{"formula": "Zn₀.₂₅Cd₀.₇₅S₀.₈₁₂₅Se₀.₁₈₇₅/InAlP (25% In) heterojunction, pseudomorphic on GaAs₀.₈₇₅P₀.₁₂₅(001)", "xc": "ML-HSE06 + SOC", "remark": "this method failed a lab check", "electron barrier from the first layer into the second [eV]": 0.53}
{"formula": "ZnS0.5625Te0.4375/In0.3125Al0.6875As on GaAs(001)", "xc": "ML-HSE06 + SOC", "remark": "this method failed a lab check", "electron barrier from the first layer into the second [eV]": -0.11}
{"formula": "Si0.8125Ge0.1875/Al0.875Ga0.125As on Ge(110)", "xc": "ML-HSE06 + SOC", "remark": "this method failed a lab check", "electron barrier from the first layer into the second [eV]": 0.42}
{"formula": "InGaAs (31.25% In)/AlAsSb (56.25% Sb) heterojunction, pseudomorphic on InP(001)", "xc": "ML-HSE06 + SOC", "remark": "this method failed a lab check", "electron barrier from the first layer into the second [eV]": 0.86}
{"formula": "MgZnO (37.5% Mg)/AlGaN (68.75% Al) heterojunction, pseudomorphic on ZnO(101̄0)", "xc": "ML-HSE06 + SOC", "remark": "this method failed a lab check", "electron barrier from the first layer into the second [eV]": 0.55}
{"formula": "GaAs/InAsP (37.5% P) heterojunction, pseudomorphic on GaAs(110)", "xc": "ML-HSE06 + SOC", "remark": "this method failed a lab check", "electron barrier from the first layer into the second [eV]": -0.36}
{"formula": "InPSb (6.25% Sb)/AlAsSb (81.25% Sb) heterojunction, pseudomorphic on GaSb(001)", "xc": "ML-HSE06 + SOC", "remark": "this method failed a lab check", "electron barrier from the first layer into the second [eV]": 0.92}
{"formula": "GaP/InAlAs (12.5% In) heterojunction, pseudomorphic on GaAs(110)", "xc": "ML-HSE06 + SOC", "remark": "this method failed a lab check", "electron barrier from the first layer into the second [eV]": -0.01}